Values estimated by a neural network.

| formula | functional | remark | result |
|---|---|---|---|
| melt-quenched amorphous Si₀.₅₈Sr₀.₂₈Y₀.₁₄O₁.₆₅ | ML-r2SCAN | a learned potential made the glass | predicted bandgap with tail states 4.48 eV |
| melt-quenched amorphous Ga₀.₆₃Mg₀.₃₃Y₀.₀₄OxNy (N/(N+O) = 0.4) | ML-HSE06 | a learned potential made the glass | predicted bandgap with tail states 3.13 eV |
| melt-quenched amorphous Si₀.₇₄La₀.₁₈Ti₀.₀₈O₁.₉₁ | ML-r2SCAN | a learned potential made the glass | predicted bandgap with tail states 3.65 eV |
| amorphous 35.3Ta₂O₅-32.8La₂O₃-31.9SiO₂ (mol%) | ML-HSE06 | a learned potential made the glass | predicted bandgap with tail states 5.15 eV |
| amorphous As69Ta31 oxynitride with 28% N | ML-r2SCAN | a learned potential made the glass | predicted bandgap with tail states 2.37 eV |
| melt-quenched amorphous Ge₈S₁₄Sb₂₃Se₃₈Si₁₇ | ML-HSE06 | a learned potential made the glass | predicted band gap excluding tail states 2.04 eV |
| melt-quenched amorphous Zr₀.₅Sc₀.₂₇Si₀.₁₆Ti₀.₀₇O₁.₈₆₅ | ML-r2SCAN | a learned potential made the glass | predicted bandgap with tail states 3.54 eV |
| melt-quenched amorphous Ga₂₉Sb₇Se₄₂Te₂₂ | ML-HSE06 | a learned potential made the glass | predicted band gap excluding tail states 1.90 eV |
| amorphous Si69La24Sr7 oxide | ML-r2SCAN | a learned potential made the glass | predicted bandgap with tail states 4.51 eV |
| amorphous Te48Ge6Se46 | ML-HSE06 | a learned potential made the glass | predicted band gap excluding tail states 1.50 eV |
| melt-quenched amorphous Y₀.₅₇Si₀.₂₂Sr₀.₂₁OxNy (N/(N+O) = 0.32) | ML-r2SCAN | a learned potential made the glass | predicted bandgap with tail states 2.76 eV |
| melt-quenched amorphous As₂₃Sb₁₆Te₆₁ | ML-r2SCAN+D3 | a learned potential made the glass | predicted band gap excluding tail states 0.94 eV |
| melt-quenched amorphous Mg₀.₅₂Si₀.₄₈OxNy (N/(N+O) = 0.07) | ML-HSE06 | a learned potential made the glass | predicted bandgap with tail states 4.71 eV |
| amorphous S26Ge16Se49Ga9 | ML-HSE06 | a learned potential made the glass | predicted band gap excluding tail states 2.32 eV |
| melt-quenched amorphous Ge₀.₇₄Sc₀.₂₆OxNy (N/(N+O) = 0.09) | ML-HSE06 | a learned potential made the glass | predicted bandgap with tail states 4.19 eV |
| melt-quenched amorphous Ga₂₄Sb₁₃Se₄₄Si₁₉ | ML-r2SCAN+D3 | a learned potential made the glass | predicted band gap excluding tail states 1.64 eV |